Surrogate-model predictions

ML-predicted r²SCAN+rVV10 gives NbGa$_{3}$ (112) deposited on PtS (112) (remark: this method failed a lab check: work of separation) a work of separation (WoS) of 2.14 J/m².
ML-predicted r²SCAN+rVV10 gives NbIr$_{3}$ (100) deposited on Cu (111) a work of separation (WoS) of 4.23 J/m².
ML-predicted r²SCAN+rVV10 predicts that NbP (101) deposited on BaSnO$_{3}$ (110) (remark: this method failed a lab check: work of separation) has a work of separation (WoS) of 2.58 J/m².
ML-predicted r²SCAN+rVV10 predicts that Fm-3m Rh2P(111) on P41212 TeO2(110) (remark: this method failed a lab check: work of separation) has a work of separation (WoS) of 0.94 J/m².
ML-predicted r²SCAN+rVV10 predicts that ZnGa$_{2}$Se$_{4}$ (100) deposited on MgIn$_{2}$S$_{4}$ (100) has a work of separation (WoS) of 0.39 J/m².
ML-predicted r²SCAN+rVV10 predicts that ZrN (100) deposited on TiRe (110) has a work of separation (WoS) of 3.44 J/m².
ML-predicted r²SCAN+rVV10 predicts that Bi$_{4}$Te$_{3}$ (10$\bar{1}$4) deposited on RbNdSe$_{2}$ (0001) has a work of separation (WoS) of 0.4 J/m².
ML-predicted r²SCAN+rVV10 gives the FeNi(100)/Cu2ZnGeS4(110) interface (remark: this method failed a lab check: work of separation) a work of separation (WoS) of 1.9 J/m².
ML-predicted r²SCAN+rVV10 gives P4/nmm InBi(102) on I4/mcm Pt3Ge(101) a work of separation (WoS) of 1.73 J/m².
ML-predicted r²SCAN+rVV10 predicts that Bi$_{2}$SiO$_{5}$ (100) deposited on CaHBr (001) has a work of separation (WoS) of 0.34 J/m².
ML-predicted r²SCAN+rVV10 gives ZrRh$_{3}$ (110) deposited on SnO$_{2}$ (110) (remark: this method failed a lab check: work of separation) a work of separation (WoS) of 2.33 J/m².
ML-predicted r²SCAN+rVV10 predicts that fcc Co (111) deposited on KCl (110) (remark: this method failed a lab check: work of separation) has a work of separation (WoS) of 0.53 J/m².